Surrogate-model predictions

| Formula | Theory | Remark | Work of separation [J/m²] |
|---|---|---|---|
| rock-salt NbN (100) deposited on Ag2SiS3 (001) | estimated r2SCAN+rVV10 | this method failed a lab check: work of separation | 0.72 |
| TbTe (100) deposited on In4Te3 (010) | estimated r2SCAN+rVV10 | this method failed a lab check: work of separation | 0.48 |
| PtAl (110) deposited on Mg2Sn (110) | estimated r2SCAN+rVV10 | this method failed a lab check: work of separation | 2.43 |
| NiMnSb (110) deposited on Ac (111) | estimated r2SCAN+rVV10 | - | 2.07 |
| Pnma GaO2H(100) on P42/mnm MgSb2O6(001) | estimated r2SCAN+rVV10 | - | 0.97 |
| Ga (010) deposited on Sc-terminated ScB2 (0001) | estimated r2SCAN+rVV10 | this method has passed no lab check, and failed one on pairs that react | 2.89 |
| Pt2Ge3 (201) deposited on In (001) | estimated r2SCAN+rVV10 | - | 1.53 |
| P-4m2 AlGaAs2(112) [zincblende (110)] on Pnma LaGaO3(100) | estimated r2SCAN+rVV10 | - | 1.73 |